Neural-network predictions for possibly hypothetical materials (not calculations)

crystal, symmetry, system, functional, result
orthorhombic W3B2, "Cmmm, No. 65", (111) surface, an ML model of the study of adsorption in HSE06 (starting from r²SCAN's structures), hybrid-DFT (HSE06) adsorption energy for *H -0.69 eV
monoclinic Ba6Au3Bi, "P21/m, No. 11", (110) surface, an ML model of the study of adsorption in HSE06 (starting from r²SCAN's structures), HSE06 adsorption energy of H2O -0.71 eV
cubic Mg3InAs, "Pm-3m, No. 221", (100) surface, ML-RPBE, CO adsorption energy (RPBE) -0.29 eV
cubic Dy3Se4, "I-43d, No. 220", (100) surface, an ML model of the study of adsorption in HSE06+D4 (starting from r²SCAN+rVV10's structures), CO adsorption energy (HSE06+D4) -1.89 eV
cubic Ba2Sr6Ni, "Fm-3m, No. 225", (110) surface, ML-RPBE, adsorption energy of atomic hydrogen at the GGA-RPBE level -0.57 eV
Sc4In3N, R-3m, (01-18) surface, an ML model of the study of adsorption in HSE06 (starting from r²SCAN's structures), hybrid-DFT (HSE06) adsorption energy for *F -2.76 eV
Mg2Ni3As2, Pnma, (410) surface, ML-RPBE, adsorption energy of atomic hydrogen at the GGA-RPBE level -0.47 eV
orthorhombic ZrNbN2, "Pbcm, No. 57", (100) surface, an ML model of the study of adsorption in HSE06 (starting from r²SCAN's structures), hybrid-DFT (HSE06) adsorption energy for *H -0.89 eV